Estimates for ideal, clean interfaces

When a film of PdGa(111) [P213] on InN(10-10) [P63mc] is calculated with surrogate r2SCAN+rVV10 (remark: this method failed a lab check: work of separation), the interfacial work of separation is 2.48 J/m2. We ran surrogate r2SCAN+rVV10 on a film of MgAu(100) [Pm-3m] on NiAl(110) [Pm-3m] and found that its interfacial work of separation is 2.45 J/m2. We ran surrogate r2SCAN+rVV10 on a film of MnIr(110) [P4/mmm] on Cu3Au(111) [Pm-3m] and found that its interfacial work of separation is 3.51 J/m2. We ran surrogate r2SCAN+rVV10 on Pm-3m HfRu(110) on Pnma SrCaGe(100) (remark: this method failed a lab check: work of separation) and found that its interfacial work of separation is 1.59 J/m2. We ran surrogate r2SCAN+rVV10 on a film of ScPt3(111) [Pm-3m] on BaAg5(0001) [P6/mmm] and found that its interfacial work of separation is 2.69 J/m2. When a film of TiGe2(010) [Fddd] on PbS(100) [Fm-3m] is calculated with surrogate r2SCAN+rVV10 (remark: this method failed a lab check: work of separation), the interfacial work of separation is 0.71 J/m2. We ran surrogate r2SCAN+rVV10 on a film of HfMo2(111) [Fd-3m] on Ru(0001) [P63/mmc] and found that its interfacial work of separation is 5.86 J/m2. We ran surrogate r2SCAN+rVV10 on a film of Nb(111) [Im-3m] on ZnSe(110) [F-43m] (remark: this method failed a lab check: work of separation) and found that its interfacial work of separation is 2.3 J/m2. When a film of Hf2S(10-12) [P63/mmc] on KO(010) [Cmce] is calculated with surrogate r2SCAN+rVV10 (remark: this method failed a lab check: work of separation), the interfacial work of separation is 1.98 J/m2. We ran surrogate r2SCAN+rVV10 on Fm-3m Ac(111) on P-6m2 WN(10-12) and found that its interfacial work of separation is 3.08 J/m2. When a film of LaAlO3(10-14) [R-3c] on GdGaO3(001) [Pnma] is calculated with surrogate r2SCAN+rVV10, the interfacial work of separation is 3.68 J/m2. We ran surrogate r2SCAN+rVV10 on a film of GaSb(100) [F-43m] on CuAlTe2(001) [I-42d] and found that its interfacial work of separation is 1.59 J/m2. When Na(110) on a molybdenum disilicide-type WSi2(001) substrate is calculated with surrogate r2SCAN+rVV10 (remark: this method has passed no lab check, and failed one on pairs that react), the interfacial work of separation is 1.54 J/m2. We ran surrogate r2SCAN+rVV10 on a film of NdZn(110) [Pm-3m] on NbAs2(20-1) [C2/m] and found that its interfacial work of separation is 2.44 J/m2. We ran surrogate r2SCAN+rVV10 on P4/mbm Nb3B2(111) on Fm-3m ZrN(100) and found that its interfacial work of separation is 2.95 J/m2. When a film of CoS2(100) [Pa-3] on BiOBr(001) [P4/nmm] is calculated with surrogate r2SCAN+rVV10 (remark: this method failed a lab check: work of separation), the interfacial work of separation is 0.36 J/m2.